ML-r2SCAN+rVV10 gives Pd(001) on TiAl-terminated Ti3AlN(001) a film–substrate separation of 1.88 Å.

ML-r2SCAN predicts that Li2Al2SeS3 (C2, #5) has an energy separation between the two lowest conduction bands of 0.61 eV.

ML-r2SCAN predicts that Dy5Sn3As (P63/mcm, #193) has a DOS(EF) (with SOC) of 0.201 per eV per atom.

ML-r2SCAN predicts that LaPdScN (Pm) (remark: probably metallic, and in good metals electrons carry most of the heat) has a minimum lattice thermal conductivity of 0.762 W/(m K).

ML-r2SCAN predicts that PuU3Cu4Au4 (P-3m1) has an imaginary dielectric function ε2 (interband only) at 1 eV of 46.0.

ML-r2SCAN with spin–orbit coupling predicts that S13H21ClO4 (P2/c, #13) has a spin-splitting energy ΔE (VB) of 0.00 meV.

ML-r2SCAN gives NdRu4B4 (I41/acd, #142) an average phonon frequency ⟨ω⟩ of 323 cm⁻¹.

ML-r2SCAN shifted to the HSE06 gap predicts that Ca2Sc2(B2O5)(BO3)2 (C2/c, #15) has a Δn(λ → ∞) of 0.062.

ML-r2SCAN with spin–orbit coupling predicts that CsAg3Se2 (C2/m, #12) has a valence-band spin-splitting constant of 0.0000 eV Å.

ML-r2SCAN+rVV10 shifted to the HSE06 gap gives K4Ac3YS8 (R-3m) a Δn(λ → ∞) of 0.101.

ML-r2SCAN with spin–orbit coupling predicts that Bi2TeS5 (Cmcm, #63) has a conduction-band spin-splitting coefficient α of 0.0000 eV Å.

ML-r2SCAN predicts that TaTi4Nb3Sn4C4 (P63/mmc, #194) has a lateral contraction ratio ν of 0.261.

ML-r2SCAN+U gives Fe3O2F2 (Pmma, #51) a highest long-wavelength LO phonon frequency ωLO of 604 cm⁻¹.

ML-r2SCAN+rVV10 gives Pb5YS6 (C2/m, #12) a Pugh's ratio B/G of 2.42.

ML-r2SCAN gives the (10-14) face of A-type holmia (remark: 4f levels left out) a predicted band gap at the surface of 4.25 eV.

ML-r2SCAN gives VAl5 (Pmma, #51) an imaginary dielectric function ε2 (interband only) at 2 eV of 33.9.

ML-r2SCAN+U shifted to the HSE06 gap predicts that Mn2Si2O7 (C2/m) has a direct absorption onset at α = 1 μm⁻¹ of 3.23 eV.

ML-r2SCAN predicts that Sc2TiSnO7 (Fd-3m, #227) has a F_vib(50 K) of 67.8 meV/atom.

ML-r2SCAN+rVV10 with HSE06 band edges predicts that Sc2Se3(001)/AgGaSe2(101) has a conduction band offset of Sc2Se3 with respect to AgGaSe2 of 0.01 eV.

ML-r2SCAN predicts that Fe3Ni3BRh (Cm, #8) has an unscreened Drude plasma energy of 3.92 eV.

ML-r2SCAN gives Pr2GeO4(CN2) (P-1, #2) (temperature: 300 K) a percent 4-phonon contribution to τ⁻¹ of heat-carrying phonons of 17.5.

ML-r2SCAN gives Pt4Nb3Al9 (P4/mmm) an atomic volume of 15.7 Å³/atom.

ML-r2SCAN predicts that Li5Pt3 (P63/mcm, #193) has a C_abs/V of a small sphere in water (700–1350 nm) of 5.73 μm²/μm³.

ML-r2SCAN gives HfZr2Sb2 (P4/mbm) a cohesive energy Ec including the spin-orbit interaction of 5.09 eV atom⁻¹.